Properties predicted by machine learning for possibly hypothetical materials:

Task: estimate the ML-r2SCAN result for Be3N [P6322, No. 182].
Answer: average linear thermal expansion coefficient at 300 K 9.5 10⁻⁶/K

Task: estimate the ML-r2SCAN result for amorphous SiO2/HfO2 with an oxide layer of 75% Mg and 25% W (remark: a learned potential made the glass; this method failed a lab check; the HfO2 is largely crystalline).
Answer: ΔVth -0.258 V

Q: What does ML-r2SCAN+rVV10 with HSE06 band edges give for P42/mnm NiF2(100) on Pm-3m BaZrO3(100)?
A: The VBM of NiF2 relative to BaZrO3 is -0.88 eV.

Task: estimate the ML-r2SCAN result for K3LaF6 [P21/c, No. 14].
Answer: electronic part of the relative permittivity at the r²SCAN level 2.00

Task: estimate the ML-HSE06 on a learned potential's paths result for Ag migration by the vacancy mechanism in AgMg2GaSe4 [I-42m] (charge: 1, path: the easiest).
Answer: diffusion energy barrier 1.24 eV

Q: What does ML-r2SCAN give for the (110) facet of Mn3(TeO4)2 [P4332, No. 212]?
A: The surface energy γ is 0.55 J/m².

Q: What does ML-r2SCAN+rVV10 with HSE06 band edges give for 1L MoSi2N4 supported on TiTe2 (remark: this method failed a lab check)?
A: The n-type Schottky barrier height is 1.36 eV.

Q: What does ML-r2SCAN give for HgCd3Te4 [I-42m]?
A: The effective mass of a hole (m*h) is 0.56 m_0.